ML-r2SCAN+rVV10 predicts that the Na2Ca3Mg5F20(0 0 1) surface [P-1] has a surface energy σ of 0.58 J m-2.
ML-DFT (r2SCAN) predicts that the Ca2LaPd(1 0 0) surface [Pnma] has a work function φ of 2.64 eV.
ML-DFT (r2SCAN) predicts that the (111) surface of CePd2GaSi [P4/nmm] has a work function φ of 3.80 eV.
ML-DFT (r2SCAN) gives ErS on CdZnTe2(110) an interface energy per unit area of 0.05 J m-2.
ML-r2SCAN+rVV10 with HSE06 band edges gives the NdSF(001)/PbF4(001) heterojunction (remark: 4f levels left out) a ΔEv (NdSF relative to PbF4) of 3.32 eV.
ML-r2SCAN on a learned potential's paths predicts that Pb migration by the vacancy mechanism in Pb4ZrTi3O12 [I4mm] (charge: 2, path: the easiest) has a diffusion barrier of 2.84 eV.
ML-HSE06 with spin–orbit coupling gives the AlPSb (50% Sb)/InAlP (81.25% In) heterojunction grown on InP(001) (remark: this method failed a lab check) a ΔEv (AlP0.5Sb0.5 relative to In0.8125Al0.1875P) of 0.40 eV.
ML-hybrid DFT (HSE06) predicts that Hf9Si3B13N13O24 [P2_12_12] has a predicted bandgap of 4.06 eV.
ML-DFT (r2SCAN) predicts that the YSc4N5(01-12) surface [P-3m1] has a surface energy σ of 1.25 J m-2.
ML-DFT (r2SCAN) gives CsRbPbF6 [P312] an optical dielectric constant of 2.01.
ML-DFT (r2SCAN) gives the (015) surface of Ca3Al2 [Immm] a work function φ of 2.92 eV.
ML-DFT (r2SCAN) gives the HfRhGa(10-10) surface [P-62m] a work function φ of 4.20 eV.
ML-DFT (r2SCAN) gives the Zr–Pt antisite pair in Zr4Pt2O [Fd-3m] (charge: 0) a close anti-site pair energy of 3.03 eV.
ML-hybrid DFT (HSE06) gives the KLuHgS3(10-12) surface [P3_221] (from the bulk band edges) an ionization potential of 5.90 eV.
ML-DFT (r2SCAN) predicts that YTiN [Cmm2] has a formation energy per atom of -1.30 eV atom⁻¹.
ML-DFT (r2SCAN) predicts that 37.1La2O3-48.5SiO2-14.4Sc2O3 glass (mol%) (remark: a learned potential made the glass) has a form. energy of -3.47 eV atom⁻¹.